Surrogate-model predictions

1. I4/m Nb5Se4(110) deposited on P213 PdGa(110): surrogate r²SCAN+rVV10 separation work 1.34 J m-2
2. R-3m strontium cyanamide (01-12) deposited on I-42d cadmium germanium arsenide (100): surrogate r²SCAN+rVV10 separation work 0.59 J m-2
3. I4/mmm indium(110) deposited on Pnma trinickel boride (010): surrogate r²SCAN+rVV10 separation work 3.16 J m-2
4. P63/mmc magnesium(0001) deposited on R-3m PdCoO2(0001): surrogate r²SCAN+rVV10 separation work 4.7 J m-2
5. Im-3m cesium(100) deposited on F-43m cadmium sulfide (110): surrogate r²SCAN+rVV10 (remark: this method failed a lab check: work of separation) separation work 1.06 J m-2
6. Fm-3m praseodymium nitride (100) deposited on Pnma strontium carbonate (101): surrogate r²SCAN+rVV10 separation work 0.61 J m-2
7. Fm-3m aluminum(100) deposited on P2/c gadolinium tantalate (010): surrogate r²SCAN+rVV10 (remark: this method failed a lab check: work of separation) separation work 0.83 J m-2
8. P6/mmm yttrium disilicide (11-20) deposited on P63/mmc manganese antimonide (10-11): surrogate r²SCAN+rVV10 separation work 1.73 J m-2
9. Ce(001) on MoB2(10−14) (rhombohedral MoB2 structure): surrogate r²SCAN+rVV10 (remark: this method has passed no lab check, and failed one on pairs that react) ideal work of separation (W_sep) 3.44 J m-2
10. F-43m ZnSe(111)A on Fm-3m Na2Se(111): surrogate r²SCAN+rVV10 separation work 0.52 J m-2
11. P4/mmm iron platinum (100) deposited on Pm-3n Nb3Au(100): surrogate r²SCAN+rVV10 separation work 4.63 J m-2
12. P6/mmm ytterbium disilicide (11-20) deposited on Im-3m niobium(110): surrogate r²SCAN+rVV10 separation work 3.07 J m-2
13. Pt3Sn(111) bonded to osmium diboride (110): surrogate r²SCAN+rVV10 (remark: this method has passed no lab check, and failed one on pairs that react) ideal work of separation (W_sep) 3.26 J m-2
14. P-6m2 molybdenum monocarbide (11-20) deposited on Im-3m potassium(111): surrogate r²SCAN+rVV10 separation work 1.12 J m-2
15. Fm-3m Rh(111) on P6/mmm YSi2(10-10): surrogate r²SCAN+rVV10 separation work 4.31 J m-2
16. P63/mmc AlTi4N3(0001) on P6/mmm TaB2(10-11): surrogate r²SCAN+rVV10 separation work 4.71 J m-2
17. Fm-3m Co2MnSn(110) deposited on Fm-3m copper(111): surrogate r²SCAN+rVV10 separation work 3.22 J m-2
18. Fm-3m Pt(111) on P213 RhSi(111): surrogate r²SCAN+rVV10 separation work 3.95 J m-2
19. Fd-3m Mg2GeO4(110) on P-62m SrP(10-10): surrogate r²SCAN+rVV10 separation work 2.43 J m-2
20. P42/mnm iridium oxide (110) deposited on P6/mmm yttrium disilicide (10-10): surrogate r²SCAN+rVV10 separation work 3.45 J m-2
21. F-43m BeTe(111)A on P63/mmc TlInS2(0001): surrogate r²SCAN+rVV10 separation work 0.3 J m-2
22. P-6m2 WC(10-10) on C2/c Ba2ZnO3(001): surrogate r²SCAN+rVV10 (remark: this method failed a lab check: work of separation) separation work 1.37 J m-2
23. P21/c molybdenum dioxide (100) deposited on Fm-3m platinum(100): surrogate r²SCAN+rVV10 separation work 2.09 J m-2
24. P6322 nickel nitride (10-11) deposited on Immm K2PtS2(011): surrogate r²SCAN+rVV10 (remark: this method failed a lab check: work of separation) separation work 1.29 J m-2
25. Fm-3m silver(100) deposited on Pm-3m lead titanate (110): surrogate r²SCAN+rVV10 (remark: this method failed a lab check: work of separation) separation work 0.87 J m-2
26. P63/mmc Ti2GaN(0001) deposited on R-3c ferric oxide (0001): surrogate r²SCAN+rVV10 (remark: this method failed a lab check: work of separation) separation work 3.91 J m-2
27. Fd-3m YIr2(111) on Im-3m Nb(111): surrogate r²SCAN+rVV10 separation work 4.5 J m-2
28. Cmcm vanadium monoboride (111) deposited on Pmmn copper monotelluride (001): surrogate r²SCAN+rVV10 separation work 1.15 J m-2
29. Pm-3m HoMg(110) deposited on Pna21 cadmium diphosphide (100): surrogate r²SCAN+rVV10 (remark: this method failed a lab check: work of separation) separation work 1.83 J m-2
30. R-3m RbLuSe2(0001) deposited on P4/nmm Ba2OTe(001): surrogate r²SCAN+rVV10 separation work 0.15 J m-2
31. Ca(001) on HfO2(−111) (baddeleyite structure): surrogate r²SCAN+rVV10 (remark: this method failed a lab check: a work of adhesion's change between two substrates) ideal work of separation (W_sep) 1.31 J m-2
32. Pnma cesium lead bromide (010) deposited on Pm-3m potassium magnesium fluoride (110): surrogate r²SCAN+rVV10 separation work 0.41 J m-2